Estimated by a model fitted to DFT

Crystal; Theory; Remark; Result
film of Pd(110) on AlP(111)A; ML-predicted r2SCAN+rVV10; this method failed a lab check: work of separation; work of separation per unit area 3.4 J/m²
film of AuSn(0001) on Pd4Se(110); ML-predicted r2SCAN+rVV10; -; work of separation per unit area 2.9 J/m²
film of NiSi2(111) on PbTi3O7(001); ML-predicted r2SCAN+rVV10; this method failed a lab check: work of separation; work of separation per unit area 1.6 J/m²
film of PdSi(011) on Au(100); ML-predicted r2SCAN+rVV10; -; work of separation per unit area 2.5 J/m²
film of Al(100) on LaRhO3(001); ML-predicted r2SCAN+rVV10; this method failed a lab check: work of separation; work of separation per unit area 3.2 J/m²
film of Ta2Ni(110) on ErNiSb(110); ML-predicted r2SCAN+rVV10; this method failed a lab check: work of separation; work of separation per unit area 3.4 J/m²
film of DyH2(110) on ZrSi2(001); ML-predicted r2SCAN+rVV10; -; work of separation per unit area 1.8 J/m²
film of BaWO4(001) on SiS2(010); ML-predicted r2SCAN+rVV10; -; work of separation per unit area 0.3 J/m²
film of Li(100) on Co2FeSi(100); ML-predicted r2SCAN+rVV10; -; work of separation per unit area 2.5 J/m²
film of RuO2(100) on SnF3(110); ML-predicted r2SCAN+rVV10; this method failed a lab check: work of separation; work of separation per unit area 1.2 J/m²
Pnma ZrPtGe(001) on Pm-3n V3Sn(111); ML-predicted r2SCAN+rVV10; -; work of separation per unit area 4.2 J/m²
film of LiO(11-20) on SiC2N4(110); ML-predicted r2SCAN+rVV10; -; work of separation per unit area 0.7 J/m²
film of LaPt2(111) on NaRhO2(0001); ML-predicted r2SCAN+rVV10; this method failed a lab check: work of separation; work of separation per unit area 1.6 J/m²
Pnnm Ti2Se(110) on Cmcm NbB(010); ML-predicted r2SCAN+rVV10; -; work of separation per unit area 4.6 J/m²
film of ScNi2(100) on Ni(100); ML-predicted r2SCAN+rVV10; -; work of separation per unit area 4.7 J/m²
W(110) deposited on InTaO4(010); ML-predicted r2SCAN+rVV10; this method failed a lab check: a work of adhesion's change between two substrates; interface separation energy 2.3 J/m²
film of CuRhO2(10-14) on AgLaOS(001); ML-predicted r2SCAN+rVV10; -; work of separation per unit area 1.1 J/m²
P63/mmc Ti(0001) on I4/mmm VNi3(112); ML-predicted r2SCAN+rVV10; -; work of separation per unit area 5.2 J/m²
P63/mmc Ta3AlC2(0001) on P63/mmc Ti3AlC2(0001); ML-predicted r2SCAN+rVV10; -; work of separation per unit area 5.4 J/m²
TiAl(101) on ReB2(10−10) (rhenium diboride structure); ML-predicted r2SCAN+rVV10; this method has passed no lab check, and failed one on pairs that react; interface separation energy 5.3 J/m²
film of BaMg2P2(0001) on WO3(001); ML-predicted r2SCAN+rVV10; -; work of separation per unit area 0.8 J/m²
film of MoB2(10-11) on Mo2GaC(10-12); ML-predicted r2SCAN+rVV10; -; work of separation per unit area 4.3 J/m²
film of Pb2O3(10-1) on Bi2O2Se(103); ML-predicted r2SCAN+rVV10; -; work of separation per unit area 0.8 J/m²
film of MnTe(0001) on K2PtS2(011); ML-predicted r2SCAN+rVV10; -; work of separation per unit area 0.3 J/m²
Li(110) on TaN-ended TaN(10−11) (tungsten carbide structure); ML-predicted r2SCAN+rVV10; this method has passed no lab check, and failed one on pairs that react; interface separation energy 2.3 J/m²
Pm-3m TiRe(100) on Fm-3m K2O(111); ML-predicted r2SCAN+rVV10; this method failed a lab check: work of separation; work of separation per unit area 0.7 J/m²
film of Ti(0001) on TaSb2(20-1); ML-predicted r2SCAN+rVV10; -; work of separation per unit area 3 J/m²
Fm-3m KCl(100) on Fm-3m NaBr(100); ML-predicted r2SCAN+rVV10; -; work of separation per unit area 0.2 J/m²
film of HfS3(001) on RbErO2(10-14); ML-predicted r2SCAN+rVV10; -; work of separation per unit area 0.5 J/m²
film of LaNi2(100) on Ca2ZnN2(001); ML-predicted r2SCAN+rVV10; this method failed a lab check: work of separation; work of separation per unit area 1.8 J/m²
film of CuSe2(010) on InBO3(10-14); ML-predicted r2SCAN+rVV10; this method failed a lab check: work of separation; work of separation per unit area 0.6 J/m²
film of Nb2AlC(0001) on PdGe(101); ML-predicted r2SCAN+rVV10; -; work of separation per unit area 3.9 J/m²